| Crystal | Space group | Functional | Electron polaron mass [m_e] |
|---|---|---|---|
| hafnium oxysulfide (HfOS) | No. 129 | ML-r2SCAN | 0.41 |
| Cu2SrGeS4 | No. 31 | ML-r2SCAN | 0.294 |
| SmOBr | P4/nmm | ML-r2SCAN | 1.41 |
| Sr3SnSe3S | Cm | ML-r2SCAN+rVV10 and r2SCAN | 0.370 |
| nitrogen trifluoride (NF3) | No. 217 | ML-r2SCAN+rVV10 and r2SCAN | 6.2 |
| Ca5Sn2As6 | No. 10 | ML-r2SCAN | 0.194 |
| CaZrV2O8 | No. 119 | ML-r2SCAN | 1.68 |
| ZrNH | I-4m2 | ML-r2SCAN+rVV10 and r2SCAN | 0.47 |
| Ti3O3N2 | No. 36 | ML-r2SCAN | 2.47 |
| Rb6TlGa3Ag2S10 | R3m | ML-r2SCAN | 0.64 |
| LiZn(SeO4)F | No. 62 | ML-r2SCAN | 1.00 |
| Cu4Si2SeS5 | No. 1 | ML-r2SCAN+rVV10 and r2SCAN | 0.286 |
| Ca2ZnSnF8 | P2/m | ML-r2SCAN | 3.25 |
| Y2SiO5 | C2/c | ML-r2SCAN | 0.90 |
| HgMn(SCN)4 | I-4 | ML-r2SCAN | 3.75 |
| Ra3ZnTa2O9 | No. 164 | ML-r2SCAN | 1.67 |
| Mg2SnSiAs4 | No. 82 | ML-r2SCAN | 0.176 |
| K4BeAlSi4O12Cl | No. 82 | ML-r2SCAN | 1.01 |
| Tl3BiO3 | No. 11 | ML-r2SCAN | 0.42 |
| YLu(PO4)2 | No. 119 | ML-r2SCAN | 0.97 |
| Al8Cd3SnI32 | P21 | ML-r2SCAN+rVV10 and r2SCAN | 2.60 |
| SrGaO(BO3) | No. 37 | ML-r2SCAN | 0.86 |
| Ba2Sr2Bi2O | I4/mmm | ML-r2SCAN | 0.222 |
| Ba4RhIr2O10 | No. 36 | ML-r2SCAN | 4.1 |